Predictions of a model fitted to DFT for possibly hypothetical materials (not simulated directly):

Task: estimate the ML-DFT (r2SCAN) result for SrPdNiGa<sub>2</sub> (space group I-4m2).
Answer: absorption cross section per unit volume of a small sphere in water from 400 to 700 nm 27 μm²/μm³

Task: estimate the ML-DFT (r2SCAN) result for CaCr<sub>2</sub>B<sub>6</sub> (space group Immm).
Answer: Poisson ratio 0.15